- As₅SY₆ (C2/m): ML-r2SCAN+rVV10 absorption cross section per unit volume of a small sphere in water from 700 to 1350 nm 4.23 μm²/μm³
- In₂OSc₂ (Imm2): ML-DFT (r2SCAN) absorption cross section per unit volume of a small sphere in water from 700 to 1350 nm 5.50 μm²/μm³
- Nb₈PSn₂ (C2/m): ML-DFT (r2SCAN) absorption cross section per unit volume of a small sphere in water from 700 to 1350 nm 3.94 μm²/μm³
- As₃P₂SbY₆ (C2/m): ML-DFT (r2SCAN) absorption cross section per unit volume of a small sphere in water from 700 to 1350 nm 4.32 μm²/μm³
- Ba₈Cu₂RhSb (P2/m): ML-DFT (r2SCAN) absorption cross section per unit volume of a small sphere in water from 700 to 1350 nm 10.2 μm²/μm³
- CuHf₂Si₄ (Cmcm): ML-DFT (r2SCAN) absorption cross section per unit volume of a small sphere in water from 700 to 1350 nm 4.22 μm²/μm³
- Ba6Sr3Hf7Zn (Pma2): ML-DFT (r2SCAN) absorption cross section per unit volume of a small sphere in water from 700 to 1350 nm 6.35 μm²/μm³
- Ga4Co2Ni5Rh (P63mc): ML-DFT (r2SCAN) absorption cross section per unit volume of a small sphere in water from 700 to 1350 nm 4.76 μm²/μm³
- V4Ga10Ni12SnGe3 (R-3m): ML-DFT (r2SCAN) absorption cross section per unit volume of a small sphere in water from 700 to 1350 nm 5.33 μm²/μm³
- La₂SnTe (P3₁): ML-r2SCAN+rVV10 absorption cross section per unit volume of a small sphere in water from 700 to 1350 nm 6.80 μm²/μm³
- GeNb₃Rh₄ (P4/mmm): ML-DFT (r2SCAN) absorption cross section per unit volume of a small sphere in water from 700 to 1350 nm 3.90 μm²/μm³
- KO₈Pd₂Ti₄ (I4̄m2): ML-r2SCAN+U absorption cross section per unit volume of a small sphere in water from 700 to 1350 nm 8.49 μm²/μm³
- Al₃CoZr₂ (P6₃/mmc): ML-DFT (r2SCAN) absorption cross section per unit volume of a small sphere in water from 700 to 1350 nm 4.81 μm²/μm³
- Al₇Ga (Fm3̄m): ML-DFT (r2SCAN) absorption cross section per unit volume of a small sphere in water from 700 to 1350 nm 0.94 μm²/μm³
- TaCoSi2 (Cmcm): ML-DFT (r2SCAN) absorption cross section per unit volume of a small sphere in water from 700 to 1350 nm 4.47 μm²/μm³
- Ca3ZnY3Se8 (R-3m): ML-DFT (r2SCAN) absorption cross section per unit volume of a small sphere in water from 700 to 1350 nm 2.53 μm²/μm³
- Au₂LaZn₄ (P4₂/mnm): ML-DFT (r2SCAN) absorption cross section per unit volume of a small sphere in water from 700 to 1350 nm 4.05 μm²/μm³
- HfInMg₂Ru (Amm2): ML-DFT (r2SCAN) absorption cross section per unit volume of a small sphere in water from 700 to 1350 nm 5.07 μm²/μm³
- AgCuInSr (R3m): ML-DFT (r2SCAN) absorption cross section per unit volume of a small sphere in water from 700 to 1350 nm 4.89 μm²/μm³
- MnIn2Cu3SnN2 (Cm): ML-DFT (r2SCAN) absorption cross section per unit volume of a small sphere in water from 700 to 1350 nm 5.19 μm²/μm³
- Ni9Zn2Ga (P4/mmm): ML-DFT (r2SCAN) absorption cross section per unit volume of a small sphere in water from 700 to 1350 nm 3.51 μm²/μm³
- Al₉BiRh₄ (P6/mmm): ML-DFT (r2SCAN) absorption cross section per unit volume of a small sphere in water from 700 to 1350 nm 5.01 μm²/μm³
- Al₆Cu₆La (Pmmm): ML-DFT (r2SCAN) absorption cross section per unit volume of a small sphere in water from 700 to 1350 nm 4.99 μm²/μm³
- AgPt₂Sc₄ (R3̄m): ML-DFT (r2SCAN) absorption cross section per unit volume of a small sphere in water from 700 to 1350 nm 7.12 μm²/μm³
- Au₂InLa₆ (Immm): ML-DFT (r2SCAN) absorption cross section per unit volume of a small sphere in water from 700 to 1350 nm 4.49 μm²/μm³
- AuCdPd₂ (P4/mmm): ML-DFT (r2SCAN) absorption cross section per unit volume of a small sphere in water from 700 to 1350 nm 5.78 μm²/μm³
- Sn₃Sr₂ (Immm): ML-DFT (r2SCAN) absorption cross section per unit volume of a small sphere in water from 700 to 1350 nm 6.03 μm²/μm³
- Cu₃HgNi₂ (P6/mmm): ML-DFT (r2SCAN) absorption cross section per unit volume of a small sphere in water from 700 to 1350 nm 5.22 μm²/μm³
- GeHf₂SiTi₂ (Pmm2): ML-DFT (r2SCAN) absorption cross section per unit volume of a small sphere in water from 700 to 1350 nm 5.02 μm²/μm³
- Co₄LaP₂ (P4₂/mnm): ML-DFT (r2SCAN) absorption cross section per unit volume of a small sphere in water from 700 to 1350 nm 4.30 μm²/μm³
- PtZn₂Zr₃ (P4/mmm): ML-DFT (r2SCAN) absorption cross section per unit volume of a small sphere in water from 700 to 1350 nm 4.44 μm²/μm³
- Co₂MgSi₃ (Cmcm): ML-DFT (r2SCAN) absorption cross section per unit volume of a small sphere in water from 700 to 1350 nm 6.49 μm²/μm³